Properties predicted by machine learning for known or invented materials (not first-principles results).

Q: What does ML-r2SCAN meta-GGA give for Zr2CoCuSn2 (space group P2)?
A: The electron effective mass m* is 1.21 mₑ.